Estimated by a model fitted to DFT

Formula & Case & Theory & Remark & Result \\
\hline
3C-SiC & nearest-neighbor pair of a H_i interstitial and silver at a carbon site & ML-estimated HSE06 & - & fixed-charge binding energy for Ag_C(+1) + H_i(+1) → Ag_C–H_i(+2) 0.81 eV \\
α-Al2O3 & 1NN complex of interstitial Li with the Na-on-Al substitution & ML-HSE06 & shallow levels aren't counted & location of ε(+2/+1) above the valence band edge 0.32 eV \\